Crystal, Functional, Remark, Unrelaxed work of adhesion [J m-2]
ZrO2 covered by W3Mn, ML-r2SCAN meta-GGA, a learned potential made the glass, 3.18
"HfO2 covered by crystalline Ag3Sn, with 2 O/nm² at the interface", ML-r2SCAN meta-GGA, a learned potential made the glass, 1.79
"HfO2 covered by Sr3Mn, with 7 O/nm² at the interface", ML-r2SCAN meta-GGA, a learned potential made the glass, 2.93
ZrO2 covered by Sc3Mg, ML-r2SCAN meta-GGA, a learned potential made the glass, 4.38
largely disordered AlY on amorphous SiO2, ML-r2SCAN meta-GGA, a learned potential made the glass, 2.82
HfO2 covered by Ta3Pt, ML-r2SCAN meta-GGA, a learned potential made the glass, 3.34
Al2O3 covered by crystalline NbPt, ML-r2SCAN meta-GGA, a learned potential made the glass, 2.91
"Al2O3 covered by crystalline HfTaC2, with 7 O/nm² at the interface", ML-r2SCAN meta-GGA, a learned potential made the glass, 1.76